Task: estimate the ML-HSEsol result for CdAlAsTe [R3m].
Answer: electronic dielectric constant 8.1

Task: estimate the ML-HSE06, on the structure from r2SCAN+rVV10 result for PdS2 (palladium disulfide) [R-3m].
Answer: HSE06 electronic dielectric constant 14.9

Q: What does ML-HSE06 give for NaNpO2(NbO3)3 [C2/c]?
A: The electronic dielectric constant is 4.42.

Task: estimate the ML-HSE06 result for Sr3CaTi8O20 [P-421c].
Answer: electronic dielectric constant 4.27

Task: estimate the ML-r2SCAN result for CuZnCdSnO4 [Pc].
Answer: high-frequency dielectric constant ε∞ (r2SCAN) 6.25

Q: What does ML-HSE06 give for Cu3CdTi4O12 [Im-3]?
A: The electronic dielectric constant is 6.07.

Task: estimate the ML-r2SCAN and HSE06 result for CaLuCuO3Cl [P4/nmm].
Answer: electronic dielectric constant 4.05

Task: estimate the ML-r2SCANh result for monoclinic caesium hydrogen sulfate.
Answer: electronic dielectric constant 2.20

Task: estimate the ML-r2SCAN result for Ag2MgSnSe4 [Pc].
Answer: electronic dielectric constant 7.05

Q: What does ML-HSE06 give for BaSrOCl2 [C2/m]?
A: The electronic dielectric constant is 2.77.

Q: What does ML-r2SCAN give for B2S3 (diboron trisulfide) [P-1]?
A: The high-frequency dielectric constant ε∞ (r2SCAN) is 4.31.

Task: estimate the ML-HSE06 result for NiTa2O6 (nickel tantalate) [C2/c].
Answer: electronic dielectric constant 4.39

Task: estimate the ML-r2SCAN result for ZrO(NO3)2 (zirconium(IV) oxynitrate) [Ama2].
Answer: electronic dielectric constant 2.68

Task: estimate the ML-r2SCAN result for K2TlHg2I2Cl [Cmcm].
Answer: high-frequency dielectric constant ε∞ (r2SCAN) 5.11

Task: estimate the ML-r2SCAN result for SnH2F2 [P21].
Answer: high-frequency dielectric constant ε∞ (r2SCAN) 2.97

Q: What does ML-r2SCAN give for Ca4Ce2O9 [R-3m]?
A: The high-frequency dielectric constant ε∞ (r2SCAN) is 4.25.